Calculated results with some random noise added

wurtzite GaN, empty Ga lattice site as a nearest neighbour of an empty N lattice site; approximate HSE06; position of the -1/-2 level above the VBM 1.8 eV
InGaZnO4 in P2/m, nearest-neighbour pair of Li occupying one Zn site and an extra F atom between lattice sites, an ordered alloy; approximate HSE06 (remark: Li_Zn–F_i can rearrange into a lower defect); transition level above valence band (-1/-2) 2.01 eV
monoclinic HfO2 in P21/c, C on O's site next to interstitial H; approximate HSE06 (remark: C_O–H_i(+5) may not be converged); +5/+3 charge-state transition energy above the VBM 2.23 eV
monoclinic ZrO2, strontium on the zirconium site next to a missing oxygen atom; approximate HSE06; transition level above valence band (-1/-2) 5.11 eV
bixbyite In2O3, complex of a C_O substitution and W in place of one In atom; approximate HSE06 (remark: C_O–W_In(+6) has rearranged away from the named sites; the host may rearrange around C_O–W_In(+6); C_O–W_In(+6) may not be converged; C_O–W_In(+5) has rearranged away from the named sites; the host may rearrange around C_O–W_In(+5); C_O–W_In(+5) may not be converged; a level of C_O–W_In may be missing); thermodynamic charge transition level (+6/+5) from the valence band 1.46 eV
zinc-blende GaAs, one Sn atom in place of a host Ga atom next to the Cu-on-Ga substitution; approximate HSE06; 0/-1 level relative to the VBM 0.1 eV
β-Si3N4, B_Si-Mg_Si complex; approximate HSE06; 0/-2 charge-state transition energy above the VBM 1.43 eV
α-Al2O3, substitutional Si on the Al site immediately neighbouring a single Hf atom replacing Al; approximate HSE06 (remark: Hf_Al–Si_Al(-4) can rearrange into a lower defect; some electrons of Hf_Al–Si_Al(-4) may be the host's own); transition level above valence band (-2/-4) 7.63 eV
α-quartz SiO2, S on the O site paired with a missing O atom; approximate HSE06 (remark: S_O–v_O(+2) has rearranged away from the named sites; S_O–v_O(+2) may not be converged); ε(+2/0) above the valence band maximum 2.67 eV
4H-SiC, C_Si-F_C pair; approximate HSE06; transition level above valence band (+2/+1) 1.97 eV
HfZrO4 in Pc, Ti occupying one Hf site adjacent to N on the O sublattice, an ordered alloy; approximate HSE06; thermodynamic charge transition level (-1/-2) from the valence band 3.62 eV
wurtzite AlN in P63mc, complex of a Zr atom occupying an Al site and a vacant N site; approximate HSE06; (+1/0) level measured from the valence band maximum 3.66 eV
C in Fd-3m, aluminum atom occupying a carbon site paired with magnesium substituting for carbon; approximate HSE06; 0/-1 thermodynamic level (from VBM) 1.3 eV
β-Ga2O3 in C2/m, Ca at a Ga site beside Al on the Ga site; approximate HSE06; (+1/0) level measured from the valence band maximum 1.12 eV